# Learned estimates of DFT results for possibly hypothetical materials (not simulated directly)

With ML-GW (G0W0 from r²SCAN), we obtain for H15C5S10N2O4 (R-3m) an estimated band gap of 4.28 eV.
Calculations on a Zn3SiNi8Pt4(101) slab (P4/mmm) with ML-r2SCAN yield a surface energy of 1.99 J/m².
Calculations on a trigonal SiO2(10-11)/InAs(100) stack, coincidence cell 3 with ML-r²SCAN+rVV10 with HSE06 band edges yield a valence offset (film less substrate) of -3.96 eV.
With an ML model of a dielectric-dependent hybrid + spin-orbit coupling, we obtain for the β-(Al0.625Ga0.375)2O3/β-(In0.125Ga0.875)2O3 heterojunction on a (010) β-Al0.25Ga1.75O3 substrate (remark: this method failed a lab check) a hole barrier from the first layer into the second of -0.04 eV.
Calculations on strontium vacancy diffusion in Sr4IrO6 (R-3c) (path: the easiest) with ML-r²SCAN on a learned potential's paths yield a migration barrier of 1.35 eV.
Calculations on a Cu3GaS4(120) slab (Pmn2_1) with ML-r2SCAN yield a surface energy of 0.52 J/m².
Calculations on amorphous Si55Ta23La22 oxide with an ML model of a learned potential yield a density of 4.43 g/cm³.
Calculations on a Ga11Cd4Ge5Te20(102) slab (I-42m) with ML-RPBE yield an adsorption energy of H by RPBE of -0.26 eV.
Calculations on TlCuMgSiS4 (Pc) with ML-r2SCAN (remark: without LO-TO splitting) yield a highest zone-center phonon of 532 cm⁻¹.
With ML-r²SCAN with hybrid band edges, we obtain for a GaN channel with an a-Sn0.8B0.2O1.38N0.35 dielectric (remark: a learned potential made the glass; this method failed a lab check) an electron barrier of -0.29 eV.
With ML-r²SCAN+rVV10, we obtain for the mercury–zinc anti-site defect pair in ordered Hg0.25Zn0.75Te (Cc) (charge: 0) an energy to exchange two nearby atoms of -0.01 eV.
With ML-r²SCAN+U, we obtain for Ba3Fe2NiO9 (P-3m1) a plasma frequency of 1.99 eV.